Machine-learning estimates, not calculations

According to surrogate HSE06, the first-neighbour pair formed by the O interstitial and Sc substituting for C in cubic diamond (C) (remark: shallow levels aren't counted) has a -1/-3 level, VBM-referenced of 4.84 eV.
According to surrogate HSE06, a complex of Ag at a site normally held by Si and B substituting for Si at nearest-neighbour separation in α-quartz SiO2 (remark: shallow levels aren't counted) has a thermodynamic charge transition level (+1/0) from the valence band of 0.47 eV.
According to surrogate HSE06, the 1NN complex of interstitial N with substitutional O on the S site in zinc-blende ZnS (F-43m) (remark: shallow levels aren't counted) has an energy of the 0/-1 transition above the valence band top of 1.45 eV.
At the ML-HSE06 level, the 1NN complex of the C-on-Zr substitution with a single Al atom replacing Zr in monoclinic ZrO2 (remark: shallow levels aren't counted) shows a position of the -1/-3 level above the VBM of 4.35 eV.
At the ML-HSE06 level, N on O's site next to interstitial Li in polar orthorhombic HfO2 (remark: shallow levels aren't counted) shows a transition level for +2/0 relative to the VBM of 1.69 eV.
According to ML-HSE06, the 1NN complex of a single Nb atom replacing Si with substitutional Sc on the Si site in β-Si3N4 (remark: shallow levels aren't counted) has a E(-1/-2) − E_VBM of 4.71 eV.
At the ML-predicted HSE06 level, potassium at a germanium site paired with a vacant germanium site in argutite (GeO2) (remark: shallow levels aren't counted) shows a -3/-5 thermodynamic level (from VBM) of 2.81 eV.
According to ML-HSE06, the Ca_Al-Fe_i complex in alpha-Al2O3 (remark: shallow levels aren't counted) has a +2/+1 ionization level above the VBM of 2.09 eV.
According to ML-predicted HSE06, a nearest-neighbor pair of a sodium atom at an interstitial site and a manganese interstitial in c-In2O3 (remark: shallow levels aren't counted) has a ε(+3/+2) above the valence band maximum of 1.59 eV.
According to estimated HSE06, one Se atom in place of a host O atom adjacent to the Nb_Sn substitutional defect in rutile SnO2 (remark: shallow levels aren't counted) has a +5/+3 level relative to the VBM of 0.34 eV.
At the surrogate HSE06 level, the Nb_Ga-C_i complex in wurtzite GaN (remark: shallow levels aren't counted) shows a +2/+1 thermodynamic level (from VBM) of 1.59 eV.
At the surrogate HSE06 level, Ga substituting for Si paired with interstitial Mn in 4H-SiC (remark: shallow levels aren't counted) shows a ε(+2/+1) referenced to the valence band edge of 0.47 eV.
According to estimated HSE06, interstitial Li next to interstitial Li in zinc-blende GaSb (F-43m) (remark: shallow levels aren't counted) has a +2/0 level, VBM-referenced of 0.66 eV.
At the ML-estimated HSE06 level, a complex of substitutional C on the O sublattice and a Cl_i interstitial in wurtzite ZnO (remark: shallow levels aren't counted) shows a transition level above valence band (+2/+1) of 0.55 eV.
At the ML-predicted HSE06 level, a single Ge atom replacing Zn in the first coordination shell of Sn occupying one Zn site in crystalline InGaZnO4, with Ga and Zn ordered in rows (remark: shallow levels aren't counted) shows an energy of the +3/+2 transition above the valence band top of 2.55 eV.
At the ML-predicted HSE06 level, a complex of Be on the Zr site and a Ge atom occupying a Hf site in Hf0.5Zr0.5O2 in hafnia's polar orthorhombic form, with Hf and Zr in alternate (001) planes (remark: shallow levels aren't counted) shows a transition level above valence band (-2/-4) of 4.47 eV.